Estimates for ideal, clean interfaces

P42/mnm Ti2N(110) on F-43m SiC(110) by ML-predicted r²SCAN+rVV10 (remark: this method failed a lab check: work of separation) -> interface separation energy 4.1 J/m²
trigonal Ti₆O(0001)/tetragonal ZrO₂(001) interface by ML-predicted r²SCAN+rVV10 (remark: this method failed a lab check: work of separation) -> interface separation energy 3.3 J/m²
hexagonal Dy(101̄0)/MAX-phase Ti₂GaN(101̄1) interface by ML-predicted r²SCAN+rVV10 -> interface separation energy 2.7 J/m²
bcc Nb(110)/hexagonal Zr₅Al₃C(101̄0) interface by ML-predicted r²SCAN+rVV10 -> interface separation energy 4 J/m²
fcc Au(111)/hexagonal ZnO(112̄0) interface by ML-predicted r²SCAN+rVV10 (remark: this method failed a lab check: work of separation) -> interface separation energy 1.1 J/m²
Ce(111)/Ti-terminated Mn5Si3-structured Ti₅Si₃(101̄1) by ML-predicted r²SCAN+rVV10 (remark: this method has passed no lab check, and failed one on pairs that react) -> work of interfacial separation per unit area 2.8 J/m²
fcc Pt(111)/palmierite-type Ba₃V₂O₈(0001) interface by ML-predicted r²SCAN+rVV10 (remark: this method failed a lab check: work of separation) -> interface separation energy 0.6 J/m²
orthorhombic Ir₃Si₄(100)/L12 CuAu₃(100) interface by ML-predicted r²SCAN+rVV10 -> interface separation energy 2.9 J/m²
tetragonal Nb₅Te₄(100)/tetragonal LiOH(001) interface by ML-predicted r²SCAN+rVV10 (remark: this method failed a lab check: work of separation) -> interface separation energy 0.1 J/m²
cubic LuMg(100)/tetragonal Ti₄O₅(101) interface by ML-predicted r²SCAN+rVV10 -> interface separation energy 2.9 J/m²
CuPd(110) on Li2O(110) (antifluorite structure) by ML-predicted r²SCAN+rVV10 (remark: this method failed a lab check: a work of adhesion's change between two substrates) -> work of interfacial separation per unit area 1.4 J/m²
pyrochlore Bi₂Ru₂O₇(110)/zinc-blende BeTe(110) interface by ML-predicted r²SCAN+rVV10 (remark: this method failed a lab check: work of separation) -> interface separation energy 1.4 J/m²